ML estimates (not calculations)

[ML-r²SCAN] SrTi₄(AsO₄)₆ (No. 148): hole effective mass in the ab plane = 22.7 m₀
[ML-r²SCAN] Mg3AgIn2 (C2/m): hyperbolic window width = 0.000 eV